These calculated values have been blurred a little, so none is exact

Formula	Symmetry	System	Functional	Remark	Result
HfSiO4	I41/amd	Ti migration by the interstitial mechanism, zircon-type, charge +2, unpaired electrons: 2	approximate r2SCAN	-	migration enthalpy (along [0 0 1]) 0.2 eV
fcc Al	-	Cr_Al-V_Al pair	approximate r2SCAN	The lowest form has the vacancy as far from the guest as the definition allows, so they may repel, and be kept together only by the definition	migration energy (in all three dimensions) 1.79 eV
rutile TiO2	-	interstitial In atom in the +3 charge state	approximate r2SCAN	In r2SCAN a form with the displaced host atom further from the guest, or the host further rearranged, lies up to 0.5 eV below the lowest compact form	diffusion barrier (in all three dimensions) 1.31 eV
rock-salt MgO	-	Zr interstitial carrying total charge +2, unpaired electrons: 2	approximate r2SCAN	In r2SCAN a form with the displaced host atom further from the guest, or the host further rearranged, lies up to 0.6 eV below the lowest compact form; If the spin changes on the way, to 0 unpaired electrons, the barrier in r2SCAN could be as low as 0.55 eV; If the spin changes on the way, to 0 unpaired electrons, the barrier in HSE06 could be as low as 0.45 eV	hopping barrier for long-range diffusion (in all three dimensions) 1.51 eV
Si3N4	P63/m	P migration by the interstitial mechanism, β-phase, charge +1	approximate r2SCAN	-	activation energy for migration (along [0 0 1]) 0.58 eV
WSe2	-	Cr(i), q = +1, bulk 2H, unpaired electrons: 5	approximate HSE06	-	migration barrier (within the (0 0 1) plane) 0.86 eV
rock-salt TiN	-	vacancy-mediated Re_Ti (V_Ti partner)	approximate r2SCAN	-	migration barrier (in all three dimensions) 3.88 eV
orthorhombic Si2N2O	-	Li_int^+1	approximate r2SCAN	-	long-range migration barrier (along [0 0 1]) 0.35 eV
InP	F-43m	Al migration by the interstitial mechanism, zinc-blende, charge +1	approximate HSE06	-	migration enthalpy (in all three dimensions) 1.16 eV
SiC	P63mc	migration of interstitial iron, 4H, charge +2	approximate r2SCAN	At the highest saddle the closed shell isn't the lowest electronic state; If the spin changes on the way, to 4 unpaired electrons, the barrier in r2SCAN could be as low as 2.48 eV; If the spin changes on the way, to 4 unpaired electrons, the barrier in HSE06 could be as low as 2.27 eV; If the spin changes on the way, to 2 unpaired electrons, the barrier in r2SCAN in the smaller cell could be as low as 2.63 eV	rate-limiting migration barrier (within the (0 0 1) plane) 2.96 eV
rhombohedral YOF	-	C interstitial [-2]	approximate r2SCAN	At the highest saddle the closed shell isn't the lowest electronic state	migration energy (within the (0 0 1) plane) 2.75 eV
SnO	-	diffusing Hf interstitials carrying total charge +2, tetragonal	approximate r2SCAN	r2SCAN's barrier changed by +0.37 eV from the smaller supercell to the larger, so it may not be converged in the cell's size; In r2SCAN a form with the displaced host atom further from the guest, or the host further rearranged, lies up to 0.5 eV below the lowest compact form	migration barrier (within the (0 0 1) plane) 2.34 eV
AlN	P63mc	interstitial Ni diffusion, wurtzite, charge +2, unpaired electrons: 2	approximate HSE06	-	long-range migration barrier (within the (0 0 1) plane) 1.94 eV
InGaAs2	P-4m2	mobile interstitial W [+2], ordered zinc-blende, unpaired electrons: 2	approximate HSE06	The search reached its limit of time before it had tried every likely hop, so a lower path is likelier than usual; If the spin changes on the way, to 4 unpaired electrons, the barrier in HSE06 could be as low as 0.90 eV	migration barrier (within the (0 0 1) plane) 0.77 eV
monoclinic HfO2	-	diffusing P interstitials [-1]	approximate HSE06	-	migration barrier (within the (1 0 0) plane) 1.26 eV
ZnSe	F-43m	interstitial Sb diffusion, zinc-blende, charge +1	approximate r2SCAN	-	migration barrier (in all three dimensions) 0.14 eV